# Learned estimates of DFT results for possibly hypothetical materials

With ML-DFT (r2SCAN), we obtain for the Au(Sn) alloy at 900 K a free energy of segregation to grain boundaries of -0.3 eV. Calculations on the Pt(Cd) alloy at 600 K with ML-DFT (r2SCAN) yield a free energy of segregation to grain boundaries of -0.2 eV. Calculations on the Au(As) alloy at 400 K with ML-DFT (r2SCAN) yield a free energy of segregation to grain boundaries of -0.4 eV. With ML-DFT (r2SCAN), we obtain for the Al(Mn) alloy at 800 K a free energy of segregation to grain boundaries of -0.1 eV. With ML-DFT (r2SCAN), we obtain for the Co(Zn) alloy at 900 K a free energy of segregation to grain boundaries of -0.2 eV. Calculations on the Ta(Cr) alloy at 600 K with ML-DFT (r2SCAN) yield a free energy of segregation to grain boundaries of -0.6 eV. With ML-DFT (r2SCAN), we obtain for the Pd(Ru) alloy at 550 K a free energy of segregation to grain boundaries of -0.2 eV. With ML-DFT (r2SCAN), we obtain for the Pd(Cr) alloy at 500 K a free energy of segregation to grain boundaries of -0.1 eV.